Predictions of a model fitted to DFT for materials that may not exist:

Compound & Space group & Method & Mean atomic volume [A^3/atom] \\
\hline
LiNaF5 & #15 & ML-r2SCAN+U & 13.2 \\